Estimates, from a fitted model

Columns: ML-estimated bandgap [eV]; ML-estimated Debye θ [K]; ML-estimated thermal conductivity [W/(m K)]; ML-estimated formation enthalpy [eV/atom]
Nd$_{4}$N$_{2}$O$_{3}$ 1.8 346 2.27 -2.8
AgAl$_{5}$Se$_{8}$ (P-42m) 2.7 252 1.77 -1.0
Hf0.3Zr0.7SiO4 7.0 669 9.6 -3.5
Ag2InS3 1.7 191 0.69 -0.40
CsCdAs (P4/nmm) 0.56 169 1.40 -0.50
Ga$_{3}$AgAs$_{2}$S$_{2}$ 1.5 285 1.79 -0.52
Ca$_{2}$MgSi$_{1.92}$Ge$_{0.08}$O$_{7}$ (P-42$_{1}$m) 6.9 531 2.28 -3.3
Cu$_{2.51}$Pt$_{0.49}$Sn$_{2}$S$_{2}$ 0.9 249 5.6 -0.35